Machine-learning estimates, not calculations

Ta2C(01-11) [P-3m1] grown on ScVO4(110) [I4_1/amd] by ML-estimated r2SCAN+rVV10 (remark: this method failed a lab check: work of separation) → work of separation (WoS) 1.94 J/m2
AlTi4N3(0001) [P6_3/mmc] grown on Co2AlSi2(0001) [P-3m1] by ML-estimated r2SCAN+rVV10 → work of separation (WoS) 4.56 J/m2
NbPd3(112) [I4/mmm] grown on Co(10-10) [P6_3/mmc] by ML-estimated r2SCAN+rVV10 → work of separation (WoS) 4.1 J/m2
YB4(100) [P4/mbm] grown on GeTe(111) [Fm-3m] by ML-estimated r2SCAN+rVV10 (remark: this method failed a lab check: work of separation) → work of separation (WoS) 1.84 J/m2
Ag2F(10-10) [P-3m1] grown on AgAlS2(101) [I-42d] by ML-estimated r2SCAN+rVV10 (remark: this method failed a lab check: work of separation) → work of separation (WoS) 1.26 J/m2
SrCaSi(001) [Pnma] grown on IrF3(01-12) [R-3c] by ML-estimated r2SCAN+rVV10 → work of separation (WoS) 2.92 J/m2
TiAl(101)/C49-type TiSi2(001) interface by ML-estimated r2SCAN+rVV10 (remark: this method has passed no lab check, and failed one on pairs that react) → interfacial cleavage energy 3.3 J/m2
Cr(100) [Im-3m] grown on AgSbF6(100) [Ia-3] by ML-estimated r2SCAN+rVV10 (remark: this method failed a lab check: work of separation) → work of separation (WoS) 3.22 J/m2